Machine-learning estimates, not calculations

Q: What does ML-predicted HSE06 give for the As–Br complex (As_{Si}–Br_{N}) in beta-Si3N4 (remark: shallow levels aren't counted)?
A: The (+/3+) level relative to the valence band maximum is 1.49 eV.